# Machine-learning estimates for materials that may not exist

We ran ML-r2SCAN+rVV10 with HSE06 band edges on the Zn(0001)/Na2O(110) interface and found that its n-SBH is 0.65 eV.
When In0.125Ga0.875Sb/In0.6875Ga0.3125P on In0.125Al0.875Sb(001) is calculated with ML-HSE06 with spin–orbit coupling (remark: this method failed a lab check), the CBO (second layer − the first layer) is -0.37 eV.
When amorphous Mg0.5Ti0.5O1.29N0.14 on InSb is calculated with ML-r2SCAN with hybrid band edges (remark: a learned potential made the glass; this method failed a lab check), the CBO (insulator − the semiconductor) is 2.25 eV.
When Rb2KBP2 (C2/c) is calculated with ML-r2SCAN, the static dielectric constant is 8.3.
When the (02-21) surface of PrHoAl2O6 (R32) is calculated with ML-r2SCAN, the surface energy is 1.71 J/m2.
When Na3PO4·3H2O(02-21) surface (R3, rhombohedral) (from the bulk band edges) is calculated with ML-r2SCAN, the ionization energy is 6.16 eV.
When Al1 S3 Si1 (P-31m, trigonal) (temperature: 300) is calculated with ML-r2SCAN+rVV10, the isotopically pure average lattice thermal conductivity at 300 K (r2SCAN, BTE) is 13.5 W/(m·K).
We ran ML-r2SCAN+rVV10 on single-layer WS2 in contact with Cu(111) and found that its Wad (unrelaxed) is 0.83 J/m2.
We ran ML-r2SCAN+rVV10 on the SnSe(100) [Pnma]/Ba3V2O8(0001) interface (remark: this method failed a lab check) and found that its work per unit area to separate the interface into two free surfaces is 0.34 J/m2.
We ran ML-RPBE on the (010) surface of Sr4Pd2Ag (Cm) and found that its energy of adsorption of HCOO (GGA-RPBE) is -3.08 eV.
We ran ML-r2SCAN+rVV10 on the sodium tin phosphide NaSnP (P3m1, trigonal) and found that its bulk modulus B0 is 35.4 GPa.
When the scandium nickel germanide Sc3Ni7Ge4 (C2/m, monoclinic) is calculated with ML-r2SCAN, the predicted band gap is 0.00 eV.
When amorphous Y0.8Ti0.2O1.6 on SiGe is calculated with ML-r2SCAN with hybrid band edges (remark: a learned potential made the glass; this method failed a lab check), the CBO (insulator − the semiconductor) is 1.81 eV.
When amorphous Si57Al43 oxynitride with 50% N is calculated with ML-r2SCAN+rVV10 (remark: a learned potential made the glass), the energy of formation ΔEf is -2.05 eV per atom.
When single-layer MoSe2 in contact with In(001) is calculated with ML-r2SCAN+rVV10, the Wad (unrelaxed) is 0.41 J/m2.
We ran ML-r2SCAN+U on the iron titanium oxide Fe8Ti3O18 (Cm, monoclinic) and found that its hole effective mass mh* is 4.8 m_0.